Estimates for ideal, clean interfaces

Within estimated r2SCAN+rVV10, tetragonal MoO2(100) covered by LaRu2(100) is found to have a work of separation of 2.27 J/m².

Within estimated r2SCAN+rVV10, Fd-3m LaNi2(110) on Pm-3m ScAl3(111) is found to have a work of separation of 2.86 J/m².

Within estimated r2SCAN+rVV10, Ta2GaC(0001) covered by PtSb(10-10) is found to have a work of separation of 3.22 J/m².

Ca(111)/LiF(001) was studied in estimated r2SCAN+rVV10 (remark: this method failed a lab check: a work of adhesion's change between two substrates), where its work of separation equals 0.25 J/m².

CaF2(110) covered by Er(0001) was studied in estimated r2SCAN+rVV10 (remark: this method failed a lab check: work of separation), where its work of separation equals 0.9 J/m².

La2O2Te(102) covered by NiSb2(110) was studied in estimated r2SCAN+rVV10 (remark: this method failed a lab check: work of separation), where its work of separation equals 0.65 J/m².

Within estimated r2SCAN+rVV10, Fd-3m NdMg2(110) on I-4 Ni3P(110) is found to have a work of separation of 2.71 J/m².

Within estimated r2SCAN+rVV10, V3B2(100) covered by Hf(10-11) is found to have a work of separation of 4.89 J/m².

P21/m MoTe2(001) on P63/mmc Co(10-11) was studied in estimated r2SCAN+rVV10, where its work of separation equals 1.42 J/m².

Nb3Si(100) covered by Fe(110) was studied in estimated r2SCAN+rVV10, where its work of separation equals 4.18 J/m².

HfSi2(001) covered by Ti2N(110) was studied in estimated r2SCAN+rVV10, where its work of separation equals 3.96 J/m².

R-3m RbSmO2(0001) on Pnnm InS(101) was studied in estimated r2SCAN+rVV10, where its work of separation equals 0.44 J/m².